Estimates for ideal, clean interfaces

formula, method, remark, W_sep [J/m²]
WB2(0001) [P63/mmc] on top of W2C(010) [Pbcn], ML-predicted r²SCAN+rVV10, -, 5.88
NbN(100) [Fm-3m] on top of Nb3Al2C(100) [P4132], ML-predicted r²SCAN+rVV10, -, 3.54
P42/mnm Ti2N(110) on I41/amd LuVO4(100), ML-predicted r²SCAN+rVV10, this method failed a lab check: work of separation, 2.89
Pnma IrGe(001) on P-3m1 Ag2F(10-10), ML-predicted r²SCAN+rVV10, -, 2.2
Au(111) [Fm-3m] on top of Ni3Se2(10-11) [R32], ML-predicted r²SCAN+rVV10, -, 1.27
Co2B(101) [I4/mcm] on top of Ag2BaSnS4(010) [I222], ML-predicted r²SCAN+rVV10, this method failed a lab check: work of separation, 1.59
TaRu(101) [P4/mmm] on top of VNi3(112) [I4/mmm], ML-predicted r²SCAN+rVV10, -, 5.1
In(110) [I4/mmm] on top of CaI2(0001) [P-3m1], ML-predicted r²SCAN+rVV10, this method failed a lab check: work of separation, 0.23
Ti(0001)/ZnWO4(010) (wolframite structure), ML-predicted r²SCAN+rVV10, this method failed a lab check: a work of adhesion's change between two substrates, 3.62
R-3c Ga2O3(01-12) on P2/c ScNbO4(010), ML-predicted r²SCAN+rVV10, -, 2.02
Fm-3m Pt(111) on P63/mmc Mg(10-10), ML-predicted r²SCAN+rVV10, -, 3.67
SrTl(110) [Pm-3m] on top of CrO2(101) [P42/mnm], ML-predicted r²SCAN+rVV10, -, 2.33